These calculated values have been blurred a little, so none is exact.

Within approximate r2SCAN+rVV10 with HSE06 band edges, the hole barrier from PdSe$_2$ into LaOBr for monolayer LaOBr stacked on monolayer PdSe$_2$ (remark: this method failed a lab check: barrier for holes) comes to 1.9 eV.
Turning to monolayer WSSe stacked on monolayer MoO$_3$ (remark: unreliable, as it has next to no gap; this method failed a lab check: barrier for holes), the approximate r2SCAN+rVV10 with HSE06 band edges hole barrier from MoO$_3$ into WSSe amounts to about -3.2 eV.
For a system consisting of monolayer LaOCl stacked on monolayer SnSe$_2$ (remark: this method failed a lab check: barrier for holes), the approximate r2SCAN+rVV10 with HSE06 band edges hole barrier from SnSe$_2$ into LaOCl is 1.6 eV.
The approximate r2SCAN+rVV10 with HSE06 band edges value of the hole barrier from GeSe into GaSe for monolayer GaSe stacked on monolayer GeSe (remark: this method failed a lab check: barrier for holes) is 1.06 eV.
For monolayer MoTeSe stacked on monolayer CdPSe$_3$ (remark: this method failed a lab check: barrier for holes), the hole barrier from CdPSe$_3$ into MoTeSe at the approximate r2SCAN+rVV10 with HSE06 band edges level of theory is -0.59 eV.
Approximate r2SCAN+rVV10 with HSE06 band edges predicts the hole barrier from Mo$_{0.5}$W$_{0.5}$Te$_2$ into YOI for YOI on Mo0.5W0.5Te2 (remark: this method failed a lab check: barrier for holes) to be 1.82 eV.
Within the approximate r2SCAN+rVV10 with HSE06 band edges approximation, the hole barrier from BiITe into Mo$_{0.75}$W$_{0.25}$Se$_2$ for monolayer W$_{0.25}$Mo$_{0.75}$Se$_2$ stacked on monolayer BiITe (remark: this method failed a lab check: barrier for holes) takes the value about -0.5 eV.
